Machine-learning estimates, not calculations

Pm-3n Nb3Au(111) on P63/mmc Ti2GaC(0001) by ML-predicted r2SCAN+rVV10 => separation work 3.8 J/m²
YSb(100) [Fm-3m]/GeTe(11-20) [R3m] by ML-predicted r2SCAN+rVV10 (remark: this method failed a lab check: work of separation) => separation work 0.8 J/m²
ZrO2(100) [P42/nmc]/SrS(100) [Fm-3m] by ML-predicted r2SCAN+rVV10 => separation work 0.7 J/m²
Immm V3B4(112) on P63/mmc Ti3AlC2(0001) by ML-predicted r2SCAN+rVV10 => separation work 5.1 J/m²
Pt6Si5(001) [P21/m]/Ar(100) [Fm-3m] by ML-predicted r2SCAN+rVV10 (remark: this method failed a lab check: work of separation) => separation work 0.2 J/m²
Fm-3m PaAs(100) on P-43m Cu3TaTe4(100) by ML-predicted r2SCAN+rVV10 (remark: this method failed a lab check: work of separation) => separation work 1.3 J/m²
Pd4Se(001) [P-421c]/TiAl3(001) [I4/mmm] by ML-predicted r2SCAN+rVV10 => separation work 5 J/m²
Sr4As2O(101) [I4/mmm]/MoS2(0001) [P63/mmc] by ML-predicted r2SCAN+rVV10 => separation work 0.7 J/m²
Pm-3m ThTe(110) on Fm-3m RbCl(110) by ML-predicted r2SCAN+rVV10 (remark: this method failed a lab check: work of separation) => separation work 0.5 J/m²
Fddd TiSi2(111) on Fdd2 Sr3As4(010) by ML-predicted r2SCAN+rVV10 (remark: this method failed a lab check: work of separation) => separation work 1.1 J/m²
HgIn(01-12) [R-3m]/NiAs(10-11) [P63/mmc] by ML-predicted r2SCAN+rVV10 => separation work 1.7 J/m²
NdSb(100) [Fm-3m]/AlTi4N3(0001) [P63/mmc] by ML-predicted r2SCAN+rVV10 => separation work 2.4 J/m²
Pb(100) [Fm-3m]/Ni3Si(100) [Pm-3m] by ML-predicted r2SCAN+rVV10 => separation work 3 J/m²
Ga(111) [Cmce]/RuAl(111) [Pm-3m] by ML-predicted r2SCAN+rVV10 => separation work 4.8 J/m²
Nb4N5(001) [I4/m]/LiPb(10-11) [R-3m] by ML-predicted r2SCAN+rVV10 => separation work 1.7 J/m²
CdS(100) [F-43m]/LiAlSi(100) [F-43m] by ML-predicted r2SCAN+rVV10 => separation work 2.2 J/m²
SrTiO3(110) [Pm-3m]/Rb2Se(111) [Fm-3m] by ML-predicted r2SCAN+rVV10 => separation work 0.3 J/m²
CaO(100) [Fm-3m]/MgCN2(01-12) [R-3m] by ML-predicted r2SCAN+rVV10 => separation work 0.8 J/m²
LaRu2(111) [Fd-3m]/RbBr(110) [Fm-3m] by ML-predicted r2SCAN+rVV10 (remark: this method failed a lab check: work of separation) => separation work 0.6 J/m²
Ti(10-10) [P63/mmc]/HfIr3(111) [Pm-3m] by ML-predicted r2SCAN+rVV10 => separation work 5.4 J/m²
Zr3Al3C5(0001) [P63/mmc]/Er(10-10) [P63/mmc] by ML-predicted r2SCAN+rVV10 => separation work 3.1 J/m²
Ti2AlN(0001) [P63/mmc]/TaRu(101) [P4/mmm] by ML-predicted r2SCAN+rVV10 => separation work 4.9 J/m²
TiAl3(001) [I4/mmm]/MgBr2(0001) [P-3m1] by ML-predicted r2SCAN+rVV10 (remark: this method failed a lab check: work of separation) => separation work 0.4 J/m²
AuSn(10-11) [P63/mmc]/CuInSe2(110) [I-42d] by ML-predicted r2SCAN+rVV10 (remark: this method failed a lab check: work of separation) => separation work 0.8 J/m²
Co2AlSi2(0001) [P-3m1]/HfRu(100) [Pm-3m] by ML-predicted r2SCAN+rVV10 => separation work 4.9 J/m²
P63/mmc Ti(10-11) on Pnma ZrGe(001) by ML-predicted r2SCAN+rVV10 => separation work 3.5 J/m²
MoC(10-10) [P-6m2]/HoHg(100) [Pm-3m] by ML-predicted r2SCAN+rVV10 => separation work 3.9 J/m²
Mg2GeO4(111) [Fd-3m]/MgAl2O4(111) [Fd-3m] by ML-predicted r2SCAN+rVV10 => separation work 4.7 J/m²
TaN(100) [Fm-3m]/B(01-12) [R-3m] by ML-predicted r2SCAN+rVV10 (remark: this method failed a lab check: work of separation) => separation work 3.1 J/m²
PrH2(111) [Fm-3m]/Pt2B(0001) [P63/mmc] by ML-predicted r2SCAN+rVV10 => separation work 2.9 J/m²
SrMg2As2(10-11) [P-3m1]/SrAgP(10-10) [P63/mmc] by ML-predicted r2SCAN+rVV10 => separation work 0.8 J/m²
AuSn4(010) [Ccce]/CuTe(001) [Pmmn] by ML-predicted r2SCAN+rVV10 => separation work 0.4 J/m²